compound; space group; theory; interband ε2 at 1.5 eV
Sr2Eu2Ag5Ge3; Pm; ML-r²SCAN; 16
MgAg2Au; P4/mmm; ML-r²SCAN; 5.5
Sc3Rh2Ir3; Cmcm; ML-r²SCAN; 31
Sc2BiHg2; I4/mmm; ML-r²SCAN; 24
Hf2Se; R-3m; ML-r²SCAN; 19
Sr2ScPt3; R-3m; ML-r²SCAN; 21
La2Ho4W3O2; P4/mmm; ML-r²SCAN; 23
CeNi5Sn; P63/mmc; ML-r²SCAN; 35
Zr4Cu3Au; Pmm2; ML-r²SCAN; 25
Ba2AgCu; Pmn21; ML-r²SCAN; 18
HfZrTi2P2; I4mm; ML-r²SCAN; 27
Ti4ZnBi; Cmmm; ML-r²SCAN; 27
Ir2SnTa; P21/c; ML-r²SCAN; 24
Zr2UNiHRh7; P63/mmc; ML-r²SCAN; 35
ScTiFeIr; F-43m; ML-r²SCAN; 26
BaDy2MgRu; P4/mmm; ML-r²SCAN; 17
YAu4ZnAl2; R-3m; ML-r²SCAN; 23
La8RhSb2; C2/m; ML-r²SCAN; 25
Ca3InO2; P63/mmc; ML-r²SCAN; 7
SrIrPtGa2; P4/nmm; ML-r²SCAN; 25
Sc6Al3Sn2Hg12Ge; P3m1; ML-r²SCAN; 31
Ca12Y3Ag20Au; Cmmm; ML-r²SCAN; 12
CoV2N3; Amm2; ML-r²SCAN; 23
Rh3PdSn2; P42/mcm; ML-r²SCAN; 27
Zr6MoPd5; Immm; ML-r²SCAN; 24
BiCoPtO6; P-31c; ML-r²SCAN+U; 5.8
ZrWFe2; P4/mmm; ML-r²SCAN; 32
YScPd; Pnma; ML-r²SCAN; 21
NbRuZnPt; Pmmm; ML-r²SCAN; 28
HfTaNi2Cu2Ga2; P-4m2; ML-r²SCAN; 24
La4HGe2; I-42d; ML-r²SCAN; 18
YAg2Sn; Pmmn; ML-r²SCAN; 27